Machine-learning estimates, not calculations

## Ca(001) on N-ended TaN(0001) (tungsten carbide structure)
ML-estimated r2SCAN+rVV10 results
remark: this method has passed no lab check, and failed one on pairs that react
work of separation: 4.1 J/m²

## Pm-3m SrTl(110) on Fm-3m InTe(100)
ML-estimated r2SCAN+rVV10 results
work of separation: 1.1 J/m²

## P-3m1 TiS2(0001) on Pnma BaH2(001)
ML-estimated r2SCAN+rVV10 results
work of separation: 0.6 J/m²

## Pm-3n Nb3Ge(100) on R-3m RbSmSe2(0001)
ML-estimated r2SCAN+rVV10 results
remark: this method failed a lab check: work of separation
work of separation: 0.4 J/m²

## tetragonal TiGa3(112)/hexagonal ruthenium(0001) junction
ML-estimated r2SCAN+rVV10 results
work of separation: 4 J/m²

## cubic lutetium monosulfide (100)/tetragonal strontium molybdate (001) junction
ML-estimated r2SCAN+rVV10 results
remark: this method failed a lab check: work of separation
work of separation: 1.5 J/m²

## cubic trivanadium silicide (110)/C15 MgCu2(100) junction
ML-estimated r2SCAN+rVV10 results
work of separation: 3.7 J/m²

## C15 ScNi2(100)/tetragonal dihafnium silicide (001) junction
ML-estimated r2SCAN+rVV10 results
work of separation: 4.3 J/m²

## Ba(110) on ZrN(110) (rock salt structure)
ML-estimated r2SCAN+rVV10 results
remark: this method has passed no lab check, and failed one on pairs that react
work of separation: 2 J/m²

## P4/mmm MnPt(110) on P63/mmc La(0001)
ML-estimated r2SCAN+rVV10 results
work of separation: 3.1 J/m²

## cubic TiRu(100)/hexagonal lanthanum fluoride selenide (10-14) junction
ML-estimated r2SCAN+rVV10 results
remark: this method failed a lab check: work of separation
work of separation: 1.9 J/m²

## cubic cesium auride (110)/layered antiperovskite Na4OI2(001) junction
ML-estimated r2SCAN+rVV10 results
work of separation: 0.2 J/m²